Q: What does an ML model of the study of a defect (r2SCAN, against HSE06's band edges) give for a Li dopant on a Be site in Be2Si2AsP3 [C2] (remark: further charges may be stable)?
A: The defect formation energy (DFE) with EF at the center of the band gap, under defect-favoring growth conditions is 1.09 eV.